# Surrogate-model predictions for real and hypothetical materials

[ML-r2SCAN+U] CaFeIrO6 [P-31c]: spin polarization of the current = 76 %
[ML-DFT (r2SCAN)] orthorhombic MnNbNi [Cmmm]: spin polarization of the current = 6 %
[ML-DFT (r2SCAN)] YbMn5VCr2 [P-62m]: spin polarization of the current = 41 %
[ML-DFT (r2SCAN)] CoVTe2 [Pnma]: spin polarization of the current = 19 %
[ML-r2SCAN+U] orthorhombic TlCu3F6 [Cmmm]: spin polarization of the current = -97 %
[ML-DFT (r2SCAN)] orthorhombic Co2NiSb2 [Pmma]: spin polarization of the current = 29 %
[ML-DFT (r2SCAN)] monoclinic MoCrRu4 [C2/c]: spin polarization of the current = -2 %
[ML-DFT (r2SCAN)] monoclinic Mn8Co2Pd [C2/m]: spin polarization of the current = 24 %